Every entry in this file is a machine-learned estimate of what the listed functional would return, not a calculated or measured result. Some random noise has been added.

The predicted work of separation (relaxed, with the impurity staying on whichever surface gives the lower energy) for the Mo(110)/AlPO4(10-12) (berlinite structure) stack with 5.9 atoms/nm² of Mn between the layers (remark: this method failed a lab check: a work of adhesion's change between two substrates), using ML-predicted r2SCAN+rVV10, is about 1.3 J/m².
The relaxed separation energy per unit area obtained with ML-predicted r2SCAN+rVV10 for Ni(001) on rock salt-type SrO(001) with 1.3e15 S atoms per square centimetre between them (remark: this method failed a lab check: a work of adhesion's change between two substrates) is 0.90 J/m2.
Within ML-predicted r2SCAN+rVV10, the work of separation after relaxation for V(110) deposited over a sheet density of 7.8e14 F atoms per cm² on fluorite-type PbF2(111) (remark: this method failed a lab check: a work of adhesion's change between two substrates) comes to about 1.44 J/m2.
Question: For an overlayer of Pd(001) on tugarinovite-type MoO2(100) with 1.05 ML of O at the buried interface (remark: this method has passed no lab check, and failed one on pairs that react), what is the relaxed work of adhesion in ML-predicted r2SCAN+rVV10? Answer: about 2.6 J/m².
If ML-predicted r2SCAN is used for Sr(001) in contact with Ti-ended TiB2(0001) (aluminium diboride structure) across an interface containing 4.5 atoms/nm² of H (remark: not checked against measurements), the resulting impurity-modified work of separation is 1.5 J/m2.
The ML-predicted r2SCAN value of the work of separation after relaxation for an interface holding Cr at a dose of 1.1e15 cm^-2 between Ru(0001) and Sr-ended SrSnO3(010) (orthorhombic perovskite structure) (remark: not checked against measurements) is 1.84 J/m².
For reference, the ML-predicted r2SCAN relaxed work of separation for the Cu(111)/CrB-type VB(101) boundary decorated with 1.5e14 atoms/cm² of B (remark: not checked against measurements) is 3.1 J/m2.
This section concerns Sn(100) in contact with AlF3(11-20) (rhombohedral trifluoride structure) across an interface containing S at an areal density of 3.9 nm^-2 (remark: this method failed a lab check: a work of adhesion's change between two substrates), whose work of separation after relaxation in ML-predicted r2SCAN+rVV10 is about 0.42 J/m2.
Evaluating the work of separation (relaxed separated slabs minus the joined interface, per unit area, with the impurity on its preferred side) for an overlayer of Mo(110) on ScB2(10-11) (aluminium diboride structure) with 1/3 ML of Cl at the buried interface (remark: not checked against measurements) with ML-predicted r2SCAN gives 0.0 J/m².
[ML-predicted r2SCAN+rVV10] The relaxed separation work (lower of the values for leaving the impurity on the film or on the substrate) for the Pt(001)/WO3(001) (monoclinic tungsten trioxide structure) stack with 1.3e15 atoms/cm² of H between the layers (remark: this method failed a lab check: a work of adhesion's change between two substrates) is 0.4 J/m2.
Going by ML-predicted r2SCAN, the work of separation after relaxation for the Cu(001)-on-V2C(111) (ζ-Fe2N structure) interface carrying 9.0e14 N atoms per square centimetre (remark: not checked against measurements) should be about 1.0 J/m².
For In(101) deposited over 12.9 F atoms per square nanometre on Al-ended aluminium diboride-type AlB2(0001) (remark: not checked against measurements), the interfacial work of separation at the ML-predicted r2SCAN level of theory is 0.7 J/m2.
Density functional theory with ML-predicted r2SCAN puts the work of separation for the In(101)/fluorite-type CoSi2(110) boundary decorated with F impurities at 7.0e14 cm⁻² (remark: not checked against measurements) at about 0.6 J/m².
Result for the Al(111)/B-ended aluminium diboride-type AlB2(0001) interface with 8.6 atoms of C per square nanometre (remark: not checked against measurements), ML-predicted r2SCAN level, work of separation (relaxed, with the impurity staying on whichever surface gives the lower energy): 1.2 J/m2.
Note that the ML-predicted r2SCAN separation energy per unit area (after relaxation, impurity kept on the side that minimizes the energy) for Ni(111) in contact with TaN(001) (rock salt structure) across an interface containing 6.2e14 atoms/cm² of B (remark: not checked against measurements) is 3.7 J/m².
The ML-predicted r2SCAN+rVV10 functional places the relaxed separation work (lower of the values for leaving the impurity on the film or on the substrate) for the RuAl(110)/WC-ended ζ-Fe2N-type W2C(110) boundary decorated with 11.3 atoms/nm² of Ti (remark: this method has passed no lab check, and failed one on pairs that react) at 4.65 J/m2.
Checked the ML-predicted r2SCAN relaxed separation work (lower of the values for leaving the impurity on the film or on the substrate) for matlockite-type LaOBr(001) covered first with 0.44 ML of Mg and then with Cr(110) (remark: not checked against measurements) and got 0.3 J/m².
Property: film-substrate work of separation (including relaxation, with the impurity remaining on the surface where it is more stable); system: the Rh(001)/HfO2(-111) (baddeleyite structure) stack with O at a coverage of 0.42 ML between the layers (remark: not checked against measurements); ML-predicted r2SCAN value: 1.05 J/m².
